# Output of a DFT surrogate for materials that may not exist (not calculations)

orthorhombic K$_{2}$PtSe$_{2}$ in Immm by ML-r2SCAN and r2SCAN+rVV10 => static dielectric constant 9